Machine-learning estimates, not calculations

estimated HSE06 gives niobium substituting for gallium paired with the arsenic vacancy in zinc-blende GaAs (F-43m) (remark: shallow levels aren't counted) a +1/0 ionization level above the VBM of 0.65 eV.
estimated HSE06 predicts that the Li_i-N_i pair in diamond cubic Si (remark: shallow levels aren't counted) has a thermodynamic +1/0 level above the valence band of 0.17 eV.
ML-estimated HSE06 predicts that the Cd_Zr-V_O pair in monoclinic ZrO2 (remark: shallow levels aren't counted) has a thermodynamic charge transition level (0/-2) from the valence band of 4.12 eV.
surrogate HSE06 predicts that the V_S defect next to the Cu interstitial in 2H-WS2 (P63/mmc) (remark: shallow levels aren't counted) has a transition level above valence band (0/-1) of 1.12 eV.
estimated HSE06 predicts that the Na-on-B substitution in the first coordination shell of substitutional Be on the B site in h-BN (P63/mmc) (remark: shallow levels aren't counted) has a -1/-2 level relative to the VBM of 3.02 eV.
surrogate HSE06 predicts that substitutional Ti on the Al site with one H atom in an interstitial position as its nearest neighbour in wurtzite AlN (remark: shallow levels aren't counted) has a ε(-1/-2) referenced to the valence band edge of 5.57 eV.
ML-predicted HSE06 predicts that a complex of the Cu-on-Ti substitution and Ga on the O sublattice at nearest-neighbour separation in anatase TiO2 (I41/amd) (remark: shallow levels aren't counted) has a (0/-3) level measured from the valence band maximum of 3.25 eV.
ML-HSE06 predicts that In on Zn's site next to Ta on Zn's site in B4 ZnO (remark: shallow levels aren't counted) has a +3/+2 level, VBM-referenced of 1.72 eV.
estimated HSE06 predicts that the nearest-neighbour configuration of an extra O atom between lattice sites and the La_Ga substitutional defect in wurtzite GaN (remark: shallow levels aren't counted) has a thermodynamic charge transition level (+1/0) from the valence band of 0.5 eV.
ML-predicted HSE06 predicts that Fe substituting for Hf adjacent to substitutional C on the Hf site in HfO2 (Pca21) (remark: shallow levels aren't counted) has a thermodynamic charge transition level (+3/+2) from the valence band of 0.54 eV.
surrogate HSE06 gives a single Hf atom replacing Sn paired with substitutional Ga on the Sn site at nearest-neighbour distance in litharge-type SnO (remark: shallow levels aren't counted) a (+1/0) level measured from the valence band maximum of 0.14 eV.
estimated HSE06 predicts that Al on the Zr site paired with a Br_O substitution in HfZrO4 (Pc) (an ordered alloy) (remark: shallow levels aren't counted) has a (+2/0) level measured from the valence band maximum of 1.07 eV.
ML-HSE06 predicts that the nearest-neighbour configuration of Al on the Si sublattice and the Be-on-Si substitution in α-quartz SiO2 (remark: shallow levels aren't counted) has a transition level above valence band (-1/-2) of 3.2 eV.
ML-predicted HSE06 predicts that Ga on the Ca site paired with the Ca vacancy in CaF2 (Fm-3m) (remark: shallow levels aren't counted) has a -1/-3 ionization level above the VBM of 7.98 eV.
estimated HSE06 predicts that the Bi_Si-Sn_Ge complex in SiGe, ordered as zinc blende (the real alloy is random) (remark: shallow levels aren't counted) has a (+1/-1) level measured from the valence band maximum of 1.04 eV.
ML-predicted HSE06 gives the Ge_Zn-Si_Zn complex in zinc-blende ZnTe (remark: shallow levels aren't counted) a +4/+2 ionization level above the VBM of 0.18 eV.
estimated HSE06 gives the Sr_Si-Cl_i complex in zircon, ZrSiO4 (remark: shallow levels aren't counted) a -1/-2 level relative to the VBM of 4.28 eV.
ML-predicted HSE06 predicts that Mg on Sc's site next to Sn on Sc's site in bixbyite Sc2O3 (remark: shallow levels aren't counted) has a position of the +1/0 level above the VBM of 0.51 eV.
ML-predicted HSE06 predicts that a nearest-neighbor pair of Zn on the Ga site and Sr at a Ga site in β-Ga2O3 (remark: shallow levels aren't counted) has a transition level above valence band (-1/-2) of 1.63 eV.
surrogate HSE06 predicts that a nearest-neighbor pair of Sr in place of one La atom and substitutional As on the La sublattice in hexagonal La2O3 (remark: shallow levels aren't counted) has a +2/+1 thermodynamic level (from VBM) of 0.6 eV.
ML-estimated HSE06 gives As on W's site next to F on Se's site in 2H-WSe2 (P63/mmc) (remark: shallow levels aren't counted) a transition level above valence band (0/-1) of 1.36 eV.
ML-HSE06 gives a missing silicon atom beside a Zn_C substitution in 3C-SiC (remark: shallow levels aren't counted) a 0/-1 level relative to the VBM of 1.55 eV.
estimated HSE06 predicts that the Sc_Zn-W_Zn pair in InGaZnO4 (P2/m) (an ordered alloy) (remark: shallow levels aren't counted) has a transition level for +4/+3 relative to the VBM of 1.79 eV.
ML-predicted HSE06 gives a nearest-neighbor pair of an O vacancy and a vacancy on the O site in fluorite CeO2 (remark: shallow levels aren't counted) a thermodynamic +1/0 level above the valence band of 3.03 eV.